Machine-learning estimates for real and hypothetical materials

SiO₂/HfO₂ (amorphous, oxide dipole layer with Gd/Pr = 50/50) by ML-DFT-r2SCAN (remark: a learned potential made the glass; this method failed a lab check; the HfO2 is largely crystalline) -> ΔVt -0.544 V
GdAlTeO6 (space group P42nm) by ML-r²SCAN+rVV10 -> bulk modulus 189 GPa